Surrogate-model predictions

| crystal | symmetry | system | method | remark | result |
|---|---|---|---|---|---|
| α-Al2O3 | - | complex of Fe at an Al site and La in place of one Al atom | ML-estimated HSE06 | shallow levels aren't counted | position of the +2/+1 level above the VBM 0.59 eV |
| 2H-AlN | - | Nb occupying one Al site with As substituting for N as its nearest neighbour | ML-HSE06 | - | binding energy, neutral complex from neutral partners 0.72 eV |
| silicon | - | Be_i-Si_i complex | ML-HSE06 | - | reaction energy gain for Be_i(0) + Si_i(+1) → Be_i–Si_i(+1) 2.03 eV |
| 4H-SiC | - | Mg on the Si sublattice as a nearest neighbour of an interstitial Na atom | surrogate HSE06 | - | fixed-charge binding energy (q = +1) 0.52 eV |
| monoclinic HfO2 | P21/c | La in place of one Hf atom paired with a F interstitial | ML-predicted HSE06 | shallow levels aren't counted | ε(+1/0) − E_V 0.41 eV |
| wurtzite GaN | P63mc | complex of silicon in place of one gallium atom and yttrium at a gallium site | ML-HSE06 | - | binding energy for E_F pinned at the conduction band's bottom 0.14 eV |
| beta-Ga2O3 | C2/m | nearest-neighbor pair of phosphorus in place of one oxygen atom and substitutional lithium on the gallium sublattice | surrogate HSE06 | shallow levels aren't counted | transition level above valence band (+3/+1) 2.68 eV |
| HfZrO4 | Pc | single Al atom replacing Hf and W substituting for Hf side by side, an ordered alloy | ML-estimated HSE06 | - | energy lowering upon pairing, Al_Hf(-1) + W_Hf(+2) → Al_Hf–W_Hf(+1) 0.68 eV |